# A fitted model's guesses for possibly hypothetical materials (not first-principles results)

InAs with a SnO<sub>0.8</sub>N<sub>0.8</sub> overlayer by ML-r2SCAN with hybrid band edges (remark: a learned potential made the glass; this method failed a lab check) -> conduction band lineup (Sn<sub>1</sub>O<sub>0.8</sub>N<sub>0.8</sub> measured from InAs) 0.7 eV
Fe<sub>5</sub>Co<sub>2</sub>Si [Fm-3m, cubic] by ML-r²SCAN -> intrinsic resistivity at 300 K 12 μΩ-cm
Sb<sub>4</sub>(P<sub>2</sub>Se<sub>6</sub>)<sub>3</sub> [P-1, triclinic], iodine-on-selenium substitution (I<sub>Se</sub>), in the growth that favours it most by ML-r2SCAN+rVV10 with HSE06 band edges (remark: further charges may be stable) -> midgap formation energy 1.3 eV
La<sub>3</sub>CuSiSe<sub>7</sub> [P6<sub>3</sub>, hexagonal], scandium-on-copper substitution (Sc<sub>Cu</sub>) by ML-r2SCAN+rVV10 with HSE06 band edges (remark: further charges may be stable) -> charge-state transition level (+/0) referenced to the VBM 2.1 eV
non-crystalline Y<sub>0.38</sub>Al<sub>0.29</sub>Zr<sub>0.21</sub>Ti<sub>0.12</sub>O<sub>1.67</sub> by ML-r2SCAN+rVV10 (remark: a learned potential made the glass) -> mass per unit volume 4.6 g/cm^3
AuGa2 on Si(001) by ML-r²SCAN -> interface energy E<sub>int</sub> 0.8 J/m²
non-crystalline Si<sub>0.07</sub>Se<sub>0.18</sub>S<sub>0.75</sub> by ML-r2SCAN+rVV10 (remark: a learned potential made the glass) -> formation energy 0.0 eV per atom
P63/mmc Sc2O2S(0001) on Pnma SrIn2O4(100) by ML-r2SCAN+rVV10 (remark: this method failed a lab check) -> work of separation 1.4 J/m²
titanite-type CaAlTaO<sub>5</sub>, bromine-on-oxygen substitution (Br<sub>O</sub>) by ML-HSE (remark: further charges may be stable) -> charge-state transition level (+/0) referenced to the VBM 4.9 eV
Cd<sub>3</sub>Ga<sub>6</sub>Si<sub>2</sub>GeN<sub>12</sub> [Cmcm, orthorhombic] by ML-r2SCAN+rVV10 -> electron band mass 0.24 m0
Cd<sub>0.8125</sub>Mg<sub>0.1875</sub>S<sub>0.125</sub>Te<sub>0.875</sub>–Hg<sub>0.0625</sub>Cd<sub>0.4375</sub>Mg<sub>0.5</sub>Te heterointerface (substrate: CdTe(001)) by ML-HSE06 with spin–orbit coupling (remark: this method failed a lab check) -> valence band lineup (Cd<sub>0.8125</sub>Mg<sub>0.1875</sub>S<sub>0.125</sub>Te<sub>0.875</sub> measured from Hg<sub>0.0625</sub>Cd<sub>0.4375</sub>Mg<sub>0.5</sub>Te) 0.1 eV
AlSb/InP on InAs(001) by ML-HSE06 with spin–orbit coupling (remark: this method failed a lab check) -> valence band lineup (AlSb measured from InP) 0.5 eV
non-crystalline La<sub>0.52</sub>Hf<sub>0.4</sub>Ti<sub>0.08</sub>O<sub>1.74</sub> by ML-r²SCAN (remark: a learned potential made the glass) -> static dielectric constant 23
Zn<sub>2</sub>Ge<sub>2</sub>AsP<sub>3</sub> [C2, monoclinic] by ML-r²SCAN -> total (electronic + ionic) dielectric constant 13
YAgCr<sub>2</sub>O<sub>8</sub> [I-4m2, tetragonal] by ML-r2SCAN+U -> compression modulus 98 GPa
In<sub>2</sub>AsP with a Hf<sub>0.9</sub>Sc<sub>0.1</sub>O<sub>1.95</sub> overlayer by ML-r2SCAN with hybrid band edges (remark: a learned potential made the glass; this method failed a lab check) -> conduction band lineup (Hf<sub>0.9</sub>Sc<sub>0.1</sub>O<sub>1.95</sub> measured from In<sub>2</sub>AsP) 3.0 eV